Approximate values from a learned model for materials that may not exist (not calculations):

* Ti₃Nb₃As₃O₁₉ (#12), neutral O-site vacancy (V(O)), O-rich growth conditions: ML-r2SCAN ΔE_f 2.8 eV
* Ca₃ZnCuReW₄ (#5): ML-r2SCAN plasma frequency ω_p 2.8 eV
* bilayer ZnCl(OH): ML-r2SCAN+rVV10 (remark: this method failed a lab check) work of separation 0.34 J/m²
* Fe–Mo–Ge–B glass (59 at.% Fe, 10 at.% Mo, 8 at.% Ge and 23 at.% B): ML-r2SCAN (remark: a learned potential made the glass) formation energy E_f 0.0 eV atom⁻¹
* NaAu2K (Pmma): ML-r2SCAN compression modulus 26 GPa
* β-Al0.5In0.25Ga1.25O3/β-Al1.25Ga0.75O3 on β-Al2O3(010): an ML model of a dielectric-dependent hybrid with spin–orbit coupling (remark: this method failed a lab check) band offset VBM(first layer) − VBM(second layer) 0.3 eV
* Cs₁₀ScBi₆F₃₁ (#59): ML-r2SCAN+U and HSE06 static k value 11
* LiV3Sb2 (P-3m1), (01-11) surface: ML-r2SCAN E_vac − E_F 3.8 eV
* MgBeB₁₄ (#74): ML-r2SCAN+rVV10 formation enthalpy -0.1 eV atom⁻¹
* AlVO₃ (#148): ML-HSE06 static k value 14
* CeO₂(111) covered by Cr₅B₃(112): ML-r2SCAN+rVV10 with HSE06 band edges (remark: this method failed a lab check) Schottky barrier height for electrons 0.8 eV
* Hf₀.₇₅Si₀.₂₁Ca₀.₀₄Ox glass: ML-r2SCAN (remark: a learned potential made the glass) static dielectric constant 15
* YCu₉RhN₅ (#12): ML-r2SCAN+rVV10 modulus of rigidity (G) 33 GPa
* Cs₃SrAs₂O₆ (#164): ML-HSE06 estimated band gap E_g 0.0 eV
* WSSe monolayer (S side down) contacted by PtTe₂: ML-r2SCAN+rVV10 work of separation without relaxation 0.3 J/m²
* V4B4Ir4PdRh3 (F-43m): ML-r2SCAN estimated band gap E_g 0.0 eV
* IrSeBr (#156): ML-HSE06 estimated band gap E_g 2.1 eV
* CaLiO₂(O₂) (#2): ML-r2SCAN electron effective mass 2.7 m0
* I4/mmm In(101) on P-3m1 Mg3Sb2(10-11): ML-r2SCAN+rVV10 with HSE06 band edges (remark: this method failed a lab check) Schottky barrier height for electrons 0.3 eV
* bismuth (#166), isolated Pd impurity: ML-r2SCAN+rVV10 solution energy E_sol (elemental solute reference) 0.7 eV
* Ba2ScAsO6 (P-1): ML-r2SCAN effective mass of holes 2.7 m0
* ordered W₀.₇₅Mo₀.₂₅Se₀.₅S₁.₅ (#1), (112) surface plane: ML-r2SCAN+rVV10 surface energy γ 1.4 J/m²
* IrAl₁₂ (#215): ML-r2SCAN compression modulus 105 GPa
* ordered In₀.₇₅Al₀.₂₅Sb (#215), Ni replacing Al (Ni(Al)): ML-r2SCAN+rVV10 with HSE06 band edges (remark: further charges may be stable) (−/0) defect level above the top of the valence band 0.2 eV